At the ML-r2SCAN+U level, Ba2Ni(BO3)2 in C2/m shows a vibrational free energy (100 K) of 81 meV/atom.